Neural-network predictions for real and hypothetical materials (not calculations):

| crystal | space group | system | functional | remark | result |
|---|---|---|---|---|---|
| PdS | P4_2/mmc | - | ML-r²SCAN+rVV10 | - | plasma frequency ω_p 0.6 eV |
| interface of CdSTe (43.75% Te) with Al0.4375Ga0.5625As0.5Sb0.5, pseudomorphic on InP(001) | - | - | ML-HSE06+SOC | this method failed a lab check | valence band offset ΔE_v (positive if lower in the second layer) -0.6 eV |
| La0.5Y0.5InO3/SrZr0.25Sn0.75O3 on KNbO3(001) | - | - | an ML model of a dielectric-dependent hybrid+SOC | this method failed a lab check | conduction band offset ΔE_c (positive if lower in the first layer) -0.1 eV |
| ordered AlSb0.125P0.875 | F-43m | point defect Sb_{Al}, growth conditions giving the lowest defect formation energy | ML-r²SCAN with HSE06 band edges | further charges may be stable | defect formation enthalpy with the Fermi energy at midgap 1.9 eV |
| Ba2Ge2Au4SeS7 | P-1 | T/K = 300 | ML-DFT (r2SCAN) | - | lattice contribution to thermal conductivity in the isotopically pure limit 0.7 W/(m K) |
| Zr7PbW4O48P8 | P1 | - | ML-hybrid DFT (HSE06) | - | predicted electronic band gap 4.2 eV |
| CsLiThSe3 | Cmcm | - | ML-hybrid DFT (HSE06) | - | predicted electronic band gap 3.2 eV |
| interface of KTa0.5Sb0.5O3 with NaTa0.25Sb0.75O3, pseudomorphic on PbTiO3(001) | - | - | an ML model of a dielectric-dependent hybrid+SOC | this method failed a lab check | conduction band offset ΔE_c (positive if lower in the first layer) -1.3 eV |
| Sn3Bi6BO13 | Cc | - | ML-DFT (r2SCAN) | - | static dielectric constant κ 30 |
| AlZn6Mn | P4/mmm | - | ML-DFT (r2SCAN) | - | E_f 0.0 eV per atom |
| AlAs(110) [F-43m] covered by PdTe(10-10) [P6_3/mmc] | - | - | ML-r²SCAN+rVV10 with HSE06 band edges | this method failed a lab check | E_c − E_F at the interface 1.1 eV |
| RuS2 | C2/m | - | ML-r²SCAN+rVV10 | - | electron band mass 0.8 m0 |
| Immm CsS(011) on F-43m LiZnP(110) | - | - | ML-r²SCAN+rVV10 with HSE06 band edges | - | valence band offset ΔE_v (positive if lower in the substrate) -1.1 eV |
| amorphous SiO2/HfO2 interface modified by an oxide layer of 75 at.% Ga and 25 at.% P on a cation basis | - | - | ML-DFT (r2SCAN) | a learned potential made the glass; this method failed a lab check; the HfO2 is largely crystalline | ΔV_th 0.00 V |
| In0.57Zn0.43Ox glass | - | - | ML-DFT (r2SCAN) | a learned potential made the glass | static k value 15 |
| TaC on a Ge(001) substrate | - | - | ML-r²SCAN with HSE06 band edges | this method failed a lab check | E_c − E_F at the interface 0.6 eV |
| MgCd7Te16 | R-3 | temperature: 300 | ML-r²SCAN+rVV10 | - | mean κ_lat at 300 K with no phonon–isotope scattering (r2SCAN phonon BTE) 0.7 W/(m K) |
| Co5RhSe8 | F-43m | - | ML-hybrid DFT (HSE06) | - | predicted electronic band gap 0.0 eV |
| Mo3Sn4Dy3Sr2O18 | P2_1/c | - | ML-DFT (r2SCAN) | 4f levels left out | predicted electronic band gap 0.1 eV |
| interface of β-(Al0.75In0.25)2O3 with β-AlGaO3, pseudomorphic on β-In0.25Ga1.75O3(010) | - | - | an ML model of a dielectric-dependent hybrid+SOC | this method failed a lab check | conduction band offset ΔE_c (positive if lower in the first layer) 0.2 eV |
| Sr3HfMn2P6Ru3 | P4/mmm | - | ML-PBEsol+SOC | - | room-temperature resistivity 55 micro-ohm cm |
| interface of ZnSSe (56.25% Se) with AlGaAs (25% Al), pseudomorphic on ZnS0.4375Se0.5625(001) | - | - | ML-HSE06+SOC | this method failed a lab check | conduction band offset ΔE_c (positive if lower in the first layer) 0.1 eV |
| Sr3P2O8(0001) [R-3m] covered by Ta2Ni(211) [I4/mcm] | - | - | ML-r²SCAN+rVV10 with HSE06 band edges | this method failed a lab check | E_c − E_F at the interface 2.5 eV |
| Zn2Mg5 (010) surface | Ibam | - | ML-DFT (r2SCAN) | - | surface energy 0.8 J m⁻² |